Formula, Symmetry, Theory, ZPVE [meV/atom]
AgTlSiO4, #62, ML-r²SCAN, 68
Te2Mo3O12, #60, ML-r²SCAN, 70